Estimates, from a fitted model

Columns: ML-estimated volume per atom V₀ [Å³ per atom]; ML-estimated total thermal conductivity [W/(cm K)]; ML-estimated enthalpy of formation from the elements [eV/atom]; ML-estimated Debye temperature Θ_D [kelvins]
Y2(Zn2Si)3 = 17.42 0.097 -0.43 410
Rb2SrGe3S8 (P212121) = 26.8 0.0079 -1.06 220
TbTi₀.₉₅N₀.₀₅Ge = 20.6 0.072 -0.81 320
AgPtF₃ (No. 221) = 14.39 0.0155 -1.17 180
PSCl = 25.1 0.0266 -0.50 190
K2Hg2PtCl8 (C2/m) = 27.2 0.00467 -1.20 130
SrGaSb2 = 29.3 0.0164 -0.66 210
K₃RuF₇ = 15.96 0.0141 -2.63 290
Cs₂WBr₄S₂ = 33.9 0.00492 -1.25 110
Lu₂TeO₂ = 18.18 0.0402 -3.15 260
Ca₂Rb₇P₃.₉₆Sb₀.₀₄ = 37.3 0.0088 -0.60 180
Cr₃Mo₅ = 14.20 0.96 0.02 480
NiV₂Hg₂O₈ = 12.89 0.0160 -1.67 290
Sr0.25Ba0.75CaMgAs2 = 27.8 0.0119 -1.20 270
KZnCu7S2O8Cl9 = 18.70 0.0091 -1.09 220
NaFeBO₃ = 10.82 0.0265 -2.17 480
KZn₂Ru₂Ti₄Cl₂O₂₄ = 15.45 0.0178 -1.74 340
MgSr₃NbTaO₉ (No. 156) = 12.85 0.0241 -3.28 470
SmPtPd = 18.77 0.170 -0.96 240
Hf2AgPdBr11 = 30.4 0.0059 -1.23 120
Ge₇H₅Cl₂O₂Re = 17.94 0.0169 -0.50 220
Cr₈O₂₃ (No. 13) = 14.72 0.0455 -1.54 250
AsRbV = 26.5 0.0340 -0.51 200
K₂LiGaF₆ = 12.69 0.0312 -3.16 410